Estimates from a network trained on simulations for real and hypothetical materials (not calculations)

Calculations on Br on O's site in Sc2ZrO5 (P63/mmc) with ML-r2SCAN with HSE06 band edges (remark: further charges may be stable) yield an ε(0/+1) − E_v of 4.04 eV.

Calculations on Cs2LiSbS4 (Fddd) with ML-r2SCAN+rVV10 yield a hole effective mass m_h* of 2.75 mₑ.